Estimates, from a fitted model

# ML-estimated band gap [eV]; ML-estimated Debye temperature [kelvins]; ML-estimated modulus of compression [GPa]; ML-estimated average volume per atom [Å³]
HfSb$_{2}$S$_{9}$ = 1.8, 211, 22, 24.3
Hf$_{0.8}$Ti$_{0.2}$O$_{2}$ (P4$_{2}$/nmc) = 3.8, 438, 180, 11.14
Pb$_{0.25}$Hg$_{0.75}$S = 1.8, 137, 35, 24.5
La$_{3}$AlCuSe$_{7}$ = 2.0, 236, 56, 25.4
ordered BaTe$_{0.5}$S$_{0.5}$ = 3.3, 194, 38, 37.4
K$_{2}$Dy$_{2}$Ti$_{3}$S$_{10}$ = 1.2, 260, 38, 23.3
MgEu$_{2}$Cr$_{4}$MoO$_{12}$ = 1.2, 526, 180, 10.93
KZnN (F-43m) = 1.3, 374, 64, 16.68